{"compound": "K2LiGaAs2", "space_group": "Cmce, No. 64", "system": "K-site Ba", "method": "ML-HSE06", "remark": "further charges may be stable", "E(+1/0) - E_VBM [eV]": 1.59}
{"compound": "CaI2·6H2O", "space_group": "P321, No. 150", "system": "vacancy on the H sublattice", "method": "ML-r2SCAN with HSE06 band edges", "remark": "further charges may be stable", "E(+1/0) - E_VBM [eV]": 0.86}
{"compound": "LiAg2GaAl2O6", "space_group": "Fdd2, No. 43", "system": "vacancy on the Li sublattice", "method": "ML-r2SCAN with HSE06 band edges", "remark": "further charges may be stable", "E(+1/0) - E_VBM [eV]": 0.17}
{"compound": "HgZnTe2", "space_group": "P-4m2", "system": "Te vacancy", "method": "ML-HSE06", "remark": "further charges may be stable", "E(+1/0) - E_VBM [eV]": 0.41}